Approximate values from a learned model for materials that may not exist

We ran ML-r2SCAN+rVV10 on CdI2O6 (2L) (remark: this method failed a lab check) and found that its reversible work of separation per unit interface area is 0.789 J/m^2.